Surrogate-model predictions

ML-predicted r2SCAN+rVV10 run on monoclinic ScAl₃N₄(010) [wurtzite (11-20)] on trigonal Ba₅Ta₄O₁₅(0001) finished: work of separation per unit area = 0.95 J/m2
ML-predicted r2SCAN+rVV10 run on orthorhombic InGaN₂(010) [wurtzite (10-10)] on rhombohedral BaTiO₃(11-20) finished: work of separation per unit area = 1.78 J/m2
ML-predicted r2SCAN+rVV10 run on monoclinic NbSb₂(10-1) on tetragonal TaRu(101) finished: work of separation per unit area = 2.49 J/m2
ML-predicted r2SCAN+rVV10 run on tetragonal Mo₂N(100) on hexagonal PtSn(10-10) finished: work of separation per unit area = 2.29 J/m2
ML-predicted r2SCAN+rVV10 run on tetragonal NbAs(101) on tetragonal In(001) finished: work of separation per unit area = 1.91 J/m2
ML-predicted r2SCAN+rVV10 run on C2/m CuNbO3(110) on F-43m CdTe(110) finished: work of separation per unit area = 0.54 J/m2
ML-predicted r2SCAN+rVV10 run on R-3m Sb2Te2Se(0001) on I-42d AgAlTe2(110) finished: work of separation per unit area = 0.2 J/m2
ML-predicted r2SCAN+rVV10 run on tetragonal HfH₂(101) on orthorhombic Sr₂SnS₄(100) (remark: this method failed a lab check: work of separation) finished: work of separation per unit area = 0.54 J/m2
ML-predicted r2SCAN+rVV10 run on tetragonal HfSiS(001) on tetragonal ZnIn₂Se₄(100) (remark: this method failed a lab check: work of separation) finished: work of separation per unit area = 0.21 J/m2
ML-predicted r2SCAN+rVV10 run on La(001) deposited on MnP-type NiSi(210) (remark: this method has passed no lab check, and failed one on pairs that react) finished: interface separation energy = 3.17 J/m2
ML-predicted r2SCAN+rVV10 run on rhombohedral Sr₂NBr(0001) on hexagonal ZnS(0001)B finished: work of separation per unit area = 0.25 J/m2
ML-predicted r2SCAN+rVV10 run on tetragonal TaP(101) on orthorhombic Ag₃Sn(100) finished: work of separation per unit area = 2.07 J/m2
ML-predicted r2SCAN+rVV10 run on Cr(110) on B-ended MgB2(10−14) (aluminium diboride structure) (remark: this method has passed no lab check, and failed one on pairs that react) finished: interface separation energy = 3.03 J/m2
ML-predicted r2SCAN+rVV10 run on Fm-3m Au(110) on P4/mbm Nb3Si2(110) finished: work of separation per unit area = 3.65 J/m2
ML-predicted r2SCAN+rVV10 run on orthorhombic P(010) on tetragonal BAsO₄(100) finished: work of separation per unit area = 0.25 J/m2
ML-predicted r2SCAN+rVV10 run on Fm-3m Rh(110) on I4/mcm Pt3Ge(211) finished: work of separation per unit area = 3.97 J/m2